Surrogate-model predictions

4H-SiC, Nb on Si's site next to interstitial O | ML-HSE06 (remark: shallow levels aren't counted) | transition level for 0/-1 relative to the VBM 2.25 eV
monoclinic HfO2, As on O's site next to interstitial O | ML-predicted HSE06 | pair binding energy at total charge +3 4.38 eV
CaF2 in Fm-3m, F vacancy beside C in place of one F atom | ML-HSE06 | energy lowering upon pairing, C_F(0) + v_F(+1) → C_F–v_F(+1) 0.8 eV
bixbyite Y2O3, Ta_Y-Ti_Y complex | ML-estimated HSE06 | neutral-state association energy 0.53 eV
quartz-type GeO2, Br on the O site paired with a O vacancy with charge +3 | ML-r2SCAN | kinetic barrier to long-range diffusion 2.67 eV
theta-Al2O3, nearest-neighbor pair of gallium replacing an aluminum atom and a Ba_Al substitution | surrogate HSE06 | fixed-charge binding energy (q = +1) 0.12 eV
bulk hexagonal BN, Si in place of one B atom paired with an extra, interstitial Li atom | ML-predicted HSE06 | binding energy (positive if they attract) (Fermi level at mid-gap) 0.01 eV
SiGe, ordered as zinc blende (the real alloy is random), complex of C in place of one Si atom and S in place of one Si atom | surrogate HSE06 | pair binding energy (C_Si(0) + S_Si(0) → C_Si–S_Si(0)) 0.24 eV
monoclinic Ga2O3, Si at a site normally held by Ga with the Mo-on-Ga substitution as its nearest neighbour | ML-estimated HSE06 | energy lowering upon pairing, Mo_Ga(+3) + Si_Ga(+1) → Mo_Ga–Si_Ga(+4) -0.87 eV
HfZrO4 in Pc, C_Zr-W_Hf pair, an ordered alloy | ML-estimated HSE06 (remark: shallow levels aren't counted) | thermodynamic +5/+4 level above the valence band 0.19 eV
2H-WSe2 in P63/mmc, V_Se-Ni_i pair | ML-HSE06 | association energy for v_Se(-1) + Ni_i(0) → v_Se–Ni_i(-1) 1.18 eV
InGaAs2, mobile interstitial H in charge state -1, ordered zinc-blende | ML-predicted HSE06 | long-range migration barrier 0.74 eV
zinc-blende GaP, Mg on Ga's site next to Zr on Ga's site | ML-predicted HSE06 | binding energy with the Fermi level at the valence band's top 0.42 eV
cuprite Cu2O, Ta on interstitial sites, q = +4 | estimated r2SCAN | hopping barrier for long-range diffusion 0.95 eV
wurtzite ZnO, complex of carbon substituting for zinc and a Li_i interstitial | estimated HSE06 | binding energy (positive if they attract) (Fermi level at the conduction band's bottom) 0.87 eV
zinc-blende CdTe, interstitial Ta with charge +3 | ML-estimated r2SCAN | migration barrier 1.23 eV
wurtzite AlN, C on N's site next to Zn on Al's site | ML-HSE06 | binding energy (positive if they attract) (C_N(+1) + Zn_Al(+1) → C_N–Zn_Al(+2)) 2.45 eV
wurtzite BeO, Li occupying one Be site and Si at a site normally held by Be side by side | surrogate HSE06 | binding energy (positive if they attract) (between neutral defects) 5.69 eV
zinc-blende InP, Na-on-In substitution with C occupying one P site as its nearest neighbour | estimated HSE06 | energy released by the reaction C_P(-1) + Na_In(-1) → C_P–Na_In(-2) 0.03 eV
hexagonal La2O3, missing O atom beside a Sc atom occupying a La site | estimated HSE06 | energy lowering upon pairing, Sc_La(0) + v_O(0) → Sc_La–v_O(0) 0.12 eV
rutile SnO2, nearest-neighbor pair of C replacing a Sn atom and an Al_Sn substitution | ML-HSE06 (remark: shallow levels aren't counted) | depth of the 0/-1 level below the CBM 1.5 eV
zinc-blende GaAs in F-43m, Se atom occupying an As site next to W replacing a Ga atom | ML-estimated HSE06 (remark: shallow levels aren't counted) | location of ε(+2/+1) above the valence band edge 0.6 eV
silicon, extra Li atom between lattice sites directly beside interstitial Mn | ML-predicted HSE06 | binding energy (positive if they attract) (Fermi level at the conduction band's bottom) 0.49 eV
α-quartz SiO2 in P3221, nearest-neighbor pair of Zn substituting for Si and Ge replacing a Si atom | surrogate HSE06 | pair binding energy (Ge_Si(0) + Zn_Si(0) → Ge_Si–Zn_Si(0)) 0.26 eV